Properties predicted by machine learning for materials that may not exist

1. beta-barium orthotitanate, Cr(Ti): ML-hybrid DFT (HSE06) (remark: further charges may be stable) E(+/0) - E_VBM 2.6 eV
2. platinum manganese (110) contact to germanium(110): ML-r2SCAN+rVV10 with HSE06 band edges (remark: this method failed a lab check) E_c − E_F at the interface 0.6 eV
3. PbAuF6 in P21/c, at 300 K: ML-DFT (r2SCAN) κ_lat without phonon-isotope scattering 1.0 W m-1 K-1
4. Si26.2La7.8Y5.1O39N21.9 glass: ML-DFT (r2SCAN) (remark: a learned potential made the glass) estimated electronic gap counting tail states 3.4 eV
5. Se-Si-Te glass (22 at.% Si and 21 at.% Te, balance Se): ML-r2SCAN+rVV10 (remark: a learned potential made the glass) density 4.0 g/cm3
6. GeAsTe3 in R3m: ML-DFT (r2SCAN) resistivity ρ at 300 K 56 uOhm cm
7. As-S-Ge-Si glass (30 at.% S, 22 at.% Ge and 16 at.% Si, balance As): ML-r2SCAN+D3 (remark: a learned potential made the glass) estimated E_g excluding tail states 1.6 eV
8. intermetallic Ba5Zn2Ni5 in C2/m: ML-DFT (r2SCAN) plasma frequency 2.2 eV